Note: every value here is a machine-learned estimate of the named method's result; none was calculated or measured. Some random noise has been added.

Note on Ni on Ge's site next to interstitial Li in diamond-cubic Ge (Fd-3m): binding energy (positive if they attract) (between neutral defects) with ML-estimated HSE is 1.2 eV.
With exchange and correlation described by ML-estimated HSE, the incremental binding energy (separate cluster and interstitial minus the combined complex, all neutral) for one zinc atom in an interstitial position attached to a vacancy with three S on neighbouring lattice sites in diamond-cubic Ge (Fd-3m) is 2.7 eV.
Q: What is the ML-estimated HSE total neutral-cluster binding energy for a vacancy with one Zn and three S on neighbouring lattice sites in diamond cubic Si (Fd-3m)? A: 9.76 eV.
The table lists the ML-estimated HSE neutral-interstitial binding energy for the dopant-decorated vacancy TeV in diamond-cubic germanium (Fd$\bar{3}$m, no. 227) after capturing an extra hydrogen atom between lattice sites as 2.1 eV.
Q: What is the ML-estimated HSE complex binding energy for neutral defects (energy released on pairing) for the (S$_{\mathrm{i}}$–Cu$_{\mathrm{i}}$) defect complex in elemental silicon? A: 0.85 eV.
Q: What is the ML-estimated HSE binding energy (positive if they attract) (between neutral defects) for the (Fe_Ge + Hf_i) complex in Ge? A: about 2.51 eV.
Evaluating the pairing energy (neutral pair from neutral constituents, energy released on pairing) for La on Si's site next to Y on Ge's site in zinc-blende SiGe (F-43m, an ordered alloy) with ML-estimated HSE gives about 2.5 eV.
Next is Y_Ge–Zn_i in zinc blende Si0.5Ge0.5 (ordered alloy structure), where ML-estimated HSE puts the binding energy (positive if they attract) (between neutral defects) at 3.4 eV.
Estimated attachment energy (one extra neutral interstitial joining a neutral cluster, positive if bound) for an interstitial hydrogen atom held at a single Bi4V defect in diamond-cubic germanium (Fd3̄m, #227) (ML-estimated HSE): 0.3 eV.
Note on a nearest-neighbor F_{Ge}–B_{Ge} pair in zinc-blende SiGe (an ordered alloy): Eb (neutral defects, energy cost of separating the pair) with ML-estimated HSE is about 0.83 eV.
The entry for the complex formed by a substitutional arsenic impurity at the germanium site and a substitutional scandium impurity at the silicon site in zinc-blende Si0.5Ge0.5 (an ordered alloy) records the ML-estimated HSE association energy for neutral pair from neutral constituents (positive = bound) as about 1.9 eV.
Checked the ML-estimated HSE binding energy (positive if they attract) (between neutral defects) for the Nb_Ge-C_i associate in α-germanium and got about 2.59 eV.
